A fitted model's guesses for real and hypothetical materials:

Crystal; Space group; Method; vib. free energy (298 K) [meV per atom]
KSbHF3; R3m; ML-r2SCAN meta-GGA; 14
YBiIn2O6; R3; ML-r2SCAN+U; 18
MoRe; P4_2/mmc; ML-r2SCAN meta-GGA; -21
Cu3CrS4; P-43m; ML-r2SCAN meta-GGA; -4